Surrogate-model predictions

4H-SiC (P63mc), Li_i–S_C by ML-estimated DFT-HSE06 => pair binding energy for neutral pair from neutral constituents (> 0 is attractive) 1.13 eV
monoclinic HfO2, V_O–Fe_Hf by ML-estimated DFT-HSE06 => pair binding energy for E_F = E_v + E_g/2 (> 0 is attractive) 1.36 eV